* Sb in R3̄m, rhombohedral, isolated Sc impurity: ML-r2SCAN+rVV10 solution energy relative to the elemental solute -0.68 eV
* monolayer ZrS3 on NbN(100): ML-r2SCAN+rVV10 with HSE06 band edges (remark: this method failed a lab check) electron injection barrier 0.16 eV
* Sr₂GaSiP in P2₁/m, monoclinic, N-for-Si substitution: ML-r2SCAN+rVV10 with HSE06 band edges (remark: further charges may be stable) (0/+) donor level above the valence band 0.31 eV
* a-Si₀.₇₄Al₀.₂₆O₁.₅₅₂N₀.₂₁₂: ML-r2SCAN+rVV10 (remark: a learned potential made the glass) Young's modulus 96 GPa
* cubic HfV₂O₇ in Pa3̄, cubic, As-for-O substitution: ML-r2SCAN with HSE06 band edges (remark: further charges may be stable) (−/0) acceptor level above the valence band 3.07 eV
* BaCdTi₂O₆(010) surface in Cmcm, orthorhombic: ML-r2SCAN+rVV10 IP 5.17 eV
* silver containing dissolved indium at 600 kelvin: ML-r²SCAN free energy of solute segregation to grain boundaries -0.12 eV
* Mg₇Al₁₃(101̄3) surface in P3̄m1, trigonal: ML-r2SCAN+D4 surface energy γ 0.85 J m⁻²
* Ta₂WMn₃ in P4/mmm, tetragonal: ML-r²SCAN modulus of elasticity in shear 129 GPa
* ScRh₆Si₃Se(100) surface in C2/m, monoclinic: ML-RPBE ΔE_ads(CO) at the RPBE level -1.75 eV
* Zn₂Ga₂O₅ in Imm2, orthorhombic: ML-HSE estimated electronic band gap 2.82 eV
* Zn0.25Cd0.75S0.8125Se0.1875/In0.5Ga0.5As0.5625P0.4375 on InP(001): ML-HSE06 with spin–orbit coupling (remark: this method failed a lab check) conduction band discontinuity ΔEc (positive if higher in In₀.₅Ga₀.₅As₀.₅₆₂₅P₀.₄₃₇₅) 0.03 eV
* a-(ZrO₂)₀.₅₅₁(HfO₂)₀.₄₂₉(Al₂O₃)₀.₀₂: ML-r2SCAN+rVV10 (remark: a learned potential made the glass) formation energy -3.67 eV atom⁻¹
* a-Hf₃₄Sb₁₀Te₃₇S₁₉: ML-r2SCAN+rVV10 (remark: a learned potential made the glass) formation energy -0.82 eV atom⁻¹
* F-43m CdS(110) on Fdd2 Ag2O3(010): ML-r2SCAN+rVV10 with HSE06 band edges valence band discontinuity ΔEv (positive if higher in CdS) 0.58 eV
* Ag2CuVO4 in Cc: ML-r²SCAN low-frequency dielectric constant 12.2